Source of all values: a machine-learned model estimating the named method's output, not calculations or measurements. Some random noise has been added.

ML-predicted r²SCAN predicts the interfacial segregation energy (energy at the preferred interface site, taking the semiconductor interior as zero) for the Hf interstitial placed at the HfIr<sub>3</sub> (relaxed from COD 1522740)-on-Si (111) interface (remark: an idealized interface) to be -2.7 eV.
For an interface between Ni<sub>4</sub>B<sub>3</sub> and Si (001) containing an extra C atom between lattice sites (remark: an idealized interface), the segregation energy per dopant atom at the ML-predicted r²SCAN level of theory is -2.3 eV.
System: Ga at a site normally held by Si located at the Si (110)/HfGe boundary (remark: an idealized interface); functional: ML-predicted r²SCAN; interface segregation energy (referenced to the dopant inside the semiconductor, negative if the best interface site attracts it): about -1.2 eV.
At the ML-predicted r²SCAN level, the segregation energy (best interface site versus semiconductor bulk, negative values favour pile-up) for the WB/Si (110) heterointerface hosting substitutional P on the Si site (remark: an idealized interface) is -0.9 eV.
The energy of segregation (dopant at the optimal interface site minus dopant in the semiconductor) obtained with ML-predicted r²SCAN for the Cd/Si (110) interface with the C interstitial (remark: an idealized interface) is about -1.32 eV.
The ML-predicted r²SCAN result for the dopant segregation energy of a single B atom replacing Si at the interface of Si (001) with an overlayer of NbRh<sub>3</sub> (remark: an idealized interface) is about -1.1 eV.
With the ML-predicted r²SCAN functional, the dopant segregation energy for N substituting for Si where CuS<sub>2</sub> meets Si (110) (remark: an idealized interface) works out to -1.1 eV.
